Calculated results with some random noise added

Ge migration by the interstitial mechanism in SnO (P4/nmm) (tetragonal, charge 0) was studied in approximate HSE, where its (0 0 1) in-plane migration barrier equals 0.42 eV.

The silver–vacancy pair moving on the tantalum sublattice in bcc Ta (#229) was studied in approximate r²SCAN, where its E_mig for 3D diffusion equals 0.7 eV.

Boron hopping between interstitial positions in rhombohedral LiTaO₃ (#161) (3+ charge state) was studied in approximate r²SCAN, where its migration energy along [1 2 1̄] equals 1.5 eV.

Copper hopping between interstitial positions in wurtzite BeO (#186) (neutral charge state, unpaired electrons: 1) was studied in approximate HSE, where its (0 0 1) in-plane migration barrier equals 0.86 eV.

Within approximate HSE, P migration by the interstitial mechanism in GaN (P63mc) (wurtzite, charge -1) (remark: In r2SCAN a form with the displaced host atom further from the guest, or the host further rearranged, lies up to 0.5 eV below the lowest compact form) is found to have a (0 0 1) in-plane migration barrier of 1.37 eV.

Aluminum hopping between interstitial positions in Ge (1+ charge state) was studied in approximate r²SCAN, where its E_mig for 3D diffusion equals 0.85 eV.

Tin hopping between interstitial positions in zircon-type HfSiO₄ (#141) (neutral charge state) was studied in approximate HSE (remark: The lowest form's or the saddle's largest moves, in the smaller cell and then in HSE06, add up to over 0.8 Å, so HSE06's value is less sure), where its migration energy along [0 0 1] equals 0.64 eV.

Pd migration by the interstitial mechanism in ZnTe (F-43m) (zinc-blende, charge 0) was studied in approximate r²SCAN, where its E_mig for 3D diffusion equals 0.7 eV.

Sodium hopping between interstitial positions in α-quartz SiO₂ (#154) (1+ charge state) was studied in approximate r²SCAN, where its migration energy along [0 0 1] equals 0.2 eV.

Sulfur hopping between interstitial positions in ordered crystalline InGaZnO₄ (#10) (2+ charge state) was studied in approximate HSE, where its migration energy along [0 1 0] equals 1.33 eV.

Within approximate r²SCAN, silicon hopping between interstitial positions in orthorhombic YF₃ (#62) (neutral charge state) is found to have a migration energy along [0 1 0] of 0.01 eV.

Within approximate HSE, the silicon–vacancy pair moving on the cadmium sublattice in CdTe (neutral charge state) is found to have an E_mig for 3D diffusion of 2.13 eV.

In migration by the interstitial mechanism in ZrO2 (P21/c) (monoclinic, charge +1) was studied in approximate HSE, where its (1 0 0) in-plane migration barrier equals 2.01 eV.

Chlorine hopping between interstitial positions in AlN (1- charge state) was studied in approximate HSE (remark: r2SCAN's barrier changed by +0.32 eV from the smaller supercell to the larger, so it may not be converged in the cell's size), where its (0 0 1) in-plane migration barrier equals 0.79 eV.

Within approximate r²SCAN, tungsten hopping between interstitial positions in hexagonal La₂O₃ (#164) (6+ charge state) is found to have a (0 0 1) in-plane migration barrier of 1.84 eV.

Within approximate r²SCAN, bromine hopping between interstitial positions in GaSb (1+ charge state) (remark: The final single points moved r2SCAN's barrier by -0.14 eV, so it depends on the k-points, or on which electronic state a run finds) is found to have an E_mig for 3D diffusion of 1.26 eV.